Properties predicted by machine learning for possibly hypothetical materials.

compound; symmetry; case; theory; remark; result
MgTaO3; Pmm2, orthorhombic; -; ML-HSE06; -; predicted electronic band gap 1.09 eV
Ag(100) [Fm-3m] grown on Sb2Te3(0001) [R-3m]; -; -; ML-r2SCAN+rVV10; this method failed a lab check; work of separation 0.85 J/m^2
Li10Hg3Sb2Se3S2; Cm, monoclinic; sulfur antisite on the mercury site (SHg); ML-HSE06; further charges may be stable; (0/1−) charge transition level above the VBM 0.78 eV
CuMg2GaSe4; I-42m; -; ML-r2SCAN+rVV10; without LO-TO splitting; top zone-centre optical mode 301 cm⁻¹
CuWO3F2; P21/m, monoclinic; (001)-oriented surface, from the bulk band edges; ML-HSE06; -; IP 9.60 eV
Cu4O3; I-43d; -; ML-r2SCAN; -; predicted electronic band gap 0.00 eV
Dy2ScAlO6; Pnma; (121) surface; ML-r2SCAN; 4f levels left out; IP 6.41 eV
CZTS; I-42m, tetragonal; aluminum-for-zinc substitution (AlZn); ML-DD-RSH-CAM; further charges may be stable; (1+/0) charge transition level above the VBM 1.59 eV
Ac2O3(0001) [P-3m1] grown on Ga2O3(0001) [R-3c]; -; -; ML-r2SCAN+rVV10; this method failed a lab check; work of separation 1.65 J/m^2
Ni(001) on a Hf-ended HfB2(0001) (aluminium diboride type) substrate; -; -; ML-r2SCAN+rVV10; this method failed a lab check; work of separation 5.51 J/m^2
Hf2TiAlC; P4/mmm, tetragonal; neutral missing aluminum atom (VAl), aluminum-rich environment; ML-r2SCAN; -; formation energy 3.30 eV
WN/ZnO(0001); -; -; ML-r2SCAN with HSE06 band edges; this method failed a lab check; electron injection barrier -0.57 eV